# Surrogate-model predictions for known or invented materials

Y7Mn26Bi14P7 in F-43m, cubic | ML-r2SCAN | ε″(633 nm) 17.4
Ca3Zn7In2 in R-3m, rhombohedral | ML-r2SCAN | ε″(633 nm) 16.5
ScRhPdZn in F-43m, cubic | ML-r2SCAN | ε″(633 nm) 14.4
Ce10MgNb4CrSn6 in P-6m2, hexagonal | ML-r2SCAN | ε″(633 nm) 20.9
Sc2BiAs in P63/mmc, hexagonal | ML-r²SCAN+rVV10 | ε″(633 nm) 13.7
Zr2Cu13Si6 in Pbcn, orthorhombic | ML-r2SCAN | ε″(633 nm) 22.5
Ca2W3PdAs4 in Pm | ML-r2SCAN | ε″(633 nm) 15.5
Nb4BSe5 in C2/m | ML-r2SCAN | ε″(633 nm) 16.5
CuSn4Mn3 in Aem2, orthorhombic | ML-r2SCAN | ε″(633 nm) 23.2
MgAl2Sn2 in P-3m1 | ML-r2SCAN | ε″(633 nm) 31.9
Pt3PbSn5 in P4/mmm | ML-r2SCAN | ε″(633 nm) 23.8
Sr4LaSmZnIn3 in P4/n, tetragonal | ML-r2SCAN | ε″(633 nm) 15.6